# Learned estimates of DFT results for known or invented materials (not first-principles results)

Task: estimate the ML-r2SCAN meta-GGA result for Ta and Pd on each other's sites in Al2 Pd1 Ta1 (space group P4/mmm) (charge: 0).
Answer: energy required to interchange two atoms on nearby lattice sites 1.36 eV